Tm6Ga2Sn (#71) was studied in ML-r2SCAN, where its interband part of Im ε(ω) at a photon energy of 3 eV equals 10.4.

Within ML-r2SCAN, Sc3In2Te2S4 (C2/m) is found to have an interband part of Im ε(ω) at a photon energy of 3 eV of 10.8.

Within ML-r2SCAN, Y2NbSe2 (#71) is found to have an interband part of Im ε(ω) at a photon energy of 3 eV of 7.44.

Within ML-r2SCAN, ScMgRh5P2 (P4/mmm) is found to have an interband part of Im ε(ω) at a photon energy of 3 eV of 11.6.